1. amorphous Zr0.7Ba0.3O1.7 on 4H-SiC: ML-r2SCAN with hybrid band edges (remark: a learned potential made the glass; this method failed a lab check) conduction band step from the semiconductor to the insulator 0.4 eV
2. amorphous La0.8Ta0.2O1.7 on Si: ML-r2SCAN with hybrid band edges (remark: a learned potential made the glass; this method failed a lab check) conduction band step from the semiconductor to the insulator 1.9 eV
3. 4H-SiC–a-Ba0.8La0.2O1.1 interface: ML-r2SCAN with hybrid band edges (remark: a learned potential made the glass; this method failed a lab check) conduction band step from the semiconductor to the insulator -0.5 eV
4. ML MoS2–a-Si0.9Ca0.1O1.9 interface: ML-r2SCAN with hybrid band edges (remark: a learned potential made the glass; this method failed a lab check) conduction band step from the semiconductor to the insulator 3.0 eV
5. ML MoS2–a-Be0.7Lu0.3O1.15 interface: ML-r2SCAN with hybrid band edges (remark: a learned potential made the glass; this method failed a lab check) conduction band step from the semiconductor to the insulator 3.6 eV
6. amorphous Zr0.7Ga0.3O1.13N0.48 on GaN: ML-r2SCAN with hybrid band edges (remark: a learned potential made the glass; this method failed a lab check) conduction band step from the semiconductor to the insulator 0.8 eV
7. GaN–a-Si0.8Al0.2O1.38N0.35 interface: ML-r2SCAN with hybrid band edges (remark: a learned potential made the glass; this method failed a lab check) conduction band step from the semiconductor to the insulator 3.5 eV
8. ML MoS2–a-Tb0.9Hf0.1O1.55 interface: ML-r2SCAN with hybrid band edges (remark: a learned potential made the glass; this method failed a lab check; 4f levels left out) conduction band step from the semiconductor to the insulator 3.3 eV